Estimates, from a fitted model

For each compound: ML-estimated Debye temperature θ_D [K]; ML-estimated hardness [GPa]; ML-estimated mean atomic volume [Å³]
SiAsS | 230 2.5 22.8
Sr2CuTe0.25W0.75O6 | 370 7.5 12.44
KCuVO4 | 350 4.5 14.07
GaLiTe2I7 | 120 0.9 39.0
LuAl3Se6 (lutetium aluminum selenide) | 230 2.9 25.1
Sr-Ni-Pb compound SrNi2Pb | 200 2.5 21.9
Pd-Fe compound PdFe5 | 390 3.1 12.72
P0.7Ti0.3GeRu2 | 400 11 13.62